Note: every value here is a machine-learned estimate of the named method's result; none was calculated or measured. Some random noise has been added.

With ML-predicted r2SCAN+rVV10, the relaxed separation work (lower of the values for leaving the impurity on the film or on the substrate) for K2NiF4-type Sr2TiO4(001) covered first with an amount of B equivalent to 2/3 ML and then with Rh(111) (remark: this method failed a lab check: a work of adhesion's change between two substrates) is 2.81 J/m2.
Within ML-predicted r2SCAN, the relaxed separation work (lower of the values for leaving the impurity on the film or on the substrate) for Pt(001) in contact with Hf-ended SrHfO3(010) (orthorhombic perovskite structure) across an interface containing 10.5 atoms of Cl per square nanometre (remark: not checked against measurements) comes to 0.5 J/m².
Checked the ML-predicted HSE06 interstitial trapping energy (energy before capture minus energy after, neutral charge states throughout) for the Zr interstitial attached to the vacancy-dopant cluster Se3V in Si (Fd-3m) and got about 2.4 eV.
Here the binding energy for one Cu atom in place of a host Ge atom and a single Ti interstitial on neighbouring sites in Ge (remark: all defects neutral) is given by ML-predicted HSE06 as 2.53 eV.
The short answer is that the ML-predicted r2SCAN bulk-to-interface transfer energy (dopant energy at the best interface site minus that in the semiconductor) for C on the Si sublattice at an interface site in the La5Si3 (relaxed from COD 1531377)/SiGe(001) stack (remark: an idealized interface) is -1.2 eV.
In the ML-predicted r2SCAN+rVV10 description of the Sn(100)/anti-anatase-type Mo2N(101) boundary decorated with 10.5 atoms of H per square nanometre (remark: this method has passed no lab check, and failed one on pairs that react), the interfacial work of separation is 1.11 J/m2.
Note on the nearest-neighbour pair of an extra Ta atom between lattice sites and Ge at a site normally held by Si in silicon: defect binding energy (pair and separate parts all uncharged, positive means bound) with ML-predicted HSE06 is -0.10 eV.
Note that the ML-predicted HSE06 total association energy (energy released when the vacancy and all dopants come together, all species neutral) for a vacancy with two As and two Zn on neighbouring lattice sites in Ge is 5.2 eV.
In ML-predicted r2SCAN, the energy of segregation (dopant at the optimal interface site minus dopant in the semiconductor) associated with substitutional Bi at the CuAl/Si(110) interface (remark: an idealized interface) is -1.37 eV.
According to ML-predicted r2SCAN, the film-substrate work of separation (including relaxation, with the impurity remaining on the surface where it is more stable) for In(101) in contact with α-cristobalite-type SiO2(101) across an interface containing S at 0.89 monolayer coverage (remark: not checked against measurements) equals 0.2 J/m².
The ML-predicted r2SCAN+rVV10 value of the interfacial work of separation (both surfaces relaxed, impurity retained by the one that binds it more strongly) for a film of TiN(001) on fluorite-type ThO2(111) with C at 3.2 atoms per nm² at the interface (remark: this method failed a lab check: a work of adhesion's change between two substrates) is 0.8 J/m2.
With the ML-predicted r2SCAN functional, the interface segregation energy (lowest-energy interface site minus semiconductor bulk site) for an interface between LaIr5 (relaxed from COD 1523280) and Si(111) containing Cr at an interstitial site (remark: an idealized interface) works out to -1.1 eV.
Modelling a substitutional Se atom in the interfacial region of Zn/Si(110) (remark: an idealized interface) with ML-predicted r2SCAN, one finds that the dopant segregation energy (positive if the dopant prefers the semiconductor interior to every interface site) is about -2.4 eV.
The energy of segregation (dopant at the optimal interface site minus dopant in the semiconductor) that ML-predicted r2SCAN assigns to the PtIn2 (relaxed from COD 9009697)/Si(001) heterointerface hosting interstitial Ni (remark: an idealized interface) is about -1.0 eV.
